Estimates, from a fitted model

ML-estimated band gap [eV]
GaSbIr₄S₉ | 1.15
aluminum indium phosphide (Al₀.₈In₀.₂P) | 2.41
Zn₂Cu(IO)₂ | 2.32
tungsten molybdenum sulfide (W₇MoS₁₆) | 2.09
AuCl₀.₃₄I₀.₆₆ | 2.38
Dy3AlRuS8 | 1.39
copper gallium indium sulfide (CuGa₀.₈₇In₀.₁₃S₂) | 2.29
SiO₁.₃S₀.₇ | 6.07